V2MgSi3 (C2221), (130) surface by ML-r²SCAN -> surface energy 1.8 J/m2
MnPd (110) (P4/mmm) contact on Rb2PaF7 (11-1) (C2/c) by ML-r2SCAN+rVV10 with HSE06 band edges (remark: this method failed a lab check) -> electron barrier 0.7 eV
tetragonal La2O2STeZn2 (#99) by ML-r²SCAN -> mean electron mass 0.5 m_e
Y3In2Ga7N12 (Pna21), (320) surface by ML-r²SCAN -> surface energy 1.6 J/m2
monoclinic Ge2La2Rh (#12) by ML-r²SCAN -> bulk modulus 76 GPa
bilayer AuRuS4 by ML-r2SCAN+rVV10 (remark: this method failed a lab check) -> work of separation 0.52 J/m²
orthorhombic BClMg2N2 (#61) by ML-HSE06, on the structure from r2SCANh -> electronic permittivity in HSE06 3.2
ScNi2 on AlGaN2(0001) by ML-r2SCAN with HSE06 band edges (remark: this method failed a lab check) -> electron barrier 1.3 eV
Cu (001) deposited on TiO2 (101) (anatase type) by ML-r2SCAN+rVV10 with HSE06 band edges -> electron barrier 0.1 eV
SrO2 (001) (I4/mmm) on top of GaAs (110) (F-43m) by ML-r2SCAN+rVV10 with HSE06 band edges -> valence offset (film less substrate) -1.2 eV
walstromite (BaCa2O9Si3), Li_Ca by ML-r2SCAN with HSE06 band edges (remark: further charges may be stable) -> transition level above valence band (0/-1) 1.7 eV
orthorhombic As2BaO6 (#62) by ML-GW (G0W0@r2SCAN) -> predicted band gap 5.2 eV
monoclinic I5Pb3 (#12) by ML-r2SCANh -> predicted band gap 2.7 eV
monoclinic H10C14IBrN2 (#14) by ML-r2SCAN+rVV10 -> mean electron mass 6 m_e
CoAl(110) on ZrO2(111) (baddeleyite structure) by ML-r2SCAN+rVV10 (remark: this method failed a lab check) -> work of separation 1.3 J/m²
monoclinic AlLa2P4Y (#10) by ML-r²SCAN -> predicted band gap 0.0 eV
Ag5InGe2 (I4/mmm) by ML-r²SCAN -> predicted band gap 0.0 eV
BaNb on amorphous Al2O3 with 4.5 O/nm² between them by ML-r²SCAN (remark: a learned potential made the glass) -> unrelaxed work of separation 2.2 J/m²
PtO2 (010) (Pnnm)/ZnSb2O6 (101) (P42/mnm) by ML-r2SCAN+rVV10 (remark: this method failed a lab check) -> work of separation 1.8 J/m²
β-Ga2O3 (100)–ZrRu interface by ML-r2SCAN with HSE06 band edges (remark: this method failed a lab check) -> electron barrier 0.1 eV
Y3NiSn3 (C2/m) by ML-r²SCAN -> plasma frequency 2.3 eV
monoclinic Ca7O19W4 (#12), V_O by ML-r2SCAN with HSE06 band edges (remark: further charges may be stable) -> transition level above valence band (+1/0) 3.9 eV
hexagonal La3S5 (#193) by ML-r²SCAN -> shear modulus 35 GPa
tetragonal AlIn3Pd4 (#123) by ML-r²SCAN -> plasma frequency 7.2 eV